A fitted model's guesses for real and hypothetical materials (not first-principles results):

Cs2SeOF4 (space group Cmcm) | ML-DFT-HSE06 | optical index n 1.517
HgC10N2H8I2 (space group Cmmm) | ML-DFT-HSE06 | optical index n 1.87